Surrogate-model predictions

At the ML-predicted DFT-HSE06 level, Be on Sn's site next to interstitial Li in alpha-SnO [P4/nmm] shows a binding energy (positive if they attract) (Be_Sn(0) + Li_i(+1) → Be_Sn–Li_i(+1)) of 0.41 eV. At the ML-predicted DFT-HSE06 level, Cd on Hf's site next to Si on Hf's site in HfO2 [Pca21] shows a binding energy (positive if they attract) (Cd_Hf(-2) + Si_Hf(0) → Cd_Hf–Si_Hf(-2)) of 0.54 eV. At the ML-DFT-HSE06 level, the (F_Si + Cl_Si) complex in 4H-carborundum shows a binding energy (positive if they attract) (Cl_Si(+3) + F_Si(+1) → Cl_Si–F_Si(+4)) of 0.22 eV. According to ML-predicted DFT-HSE06, the (Mn_i + C_i) complex in Si (elemental silicon) has a binding energy (positive if they attract) (C_i(0) + Mn_i(+1) → C_i–Mn_i(+1)) of 2.13 eV. According to ML-estimated DFT-HSE06, the (C_Al + Be_Al) complex in corundum (aluminium oxide) has a binding energy (positive if they attract) (Be_Al(-1) + C_Al(-1) → Be_Al–C_Al(-2)) of 0.24 eV. According to ML-estimated DFT-HSE06, Lu on Si's site next to interstitial K in alpha-quartz SiO2 [P3221] has a binding energy (positive if they attract) (Lu_Si(-1) + K_i(-1) → Lu_Si–K_i(-2)) of -0.07 eV. According to surrogate DFT-HSE06, the (Zr_Ga + Hf_Ga) complex in GaN (gallium(III) nitride) has a binding energy (positive if they attract) (between neutral defects) of -0.19 eV. According to ML-estimated DFT-HSE06, F on N's site next to interstitial Cu in h-BN [P63/mmc] has a binding energy (positive if they attract) (F_N(0) + Cu_i(-1) → F_N–Cu_i(-1)) of 3.16 eV. At the ML-DFT-HSE06 level, the (Vac_Zr + Vac_O) complex in m-zirconium oxide shows a binding energy (positive if they attract) (v_O(+2) + v_Zr(0) → v_O–v_Zr(+2)) of 1.03 eV. At the surrogate DFT-HSE06 level, the (Be_i + Vac_Ga) complex in beta-gallia [C2/m, No. 12] shows a binding energy (positive if they attract) (v_Ga(-2) + Be_i(+2) → v_Ga–Be_i(0)) of 3.87 eV. According to estimated DFT-HSE06, Be on Zr's site next to W on Hf's site in HfZrO4 [Pc] (an ordered alloy) has a binding energy (positive if they attract) (Be_Zr(-2) + W_Hf(+2) → Be_Zr–W_Hf(0)) of 1.2 eV. According to ML-DFT-HSE06, the (Sb_Si + Lu_Si) complex in beta-trisilicon tetranitride has a binding energy (positive if they attract) (Lu_Si(0) + Sb_Si(+1) → Lu_Si–Sb_Si(+1)) of 0.22 eV. According to ML-DFT-HSE06, the (Ni_i + Sn_C) complex in C (carbon) [Fd-3m, No. 227] has a binding energy (positive if they attract) (Sn_C(0) + Ni_i(+1) → Sn_C–Ni_i(+1)) of 0.38 eV.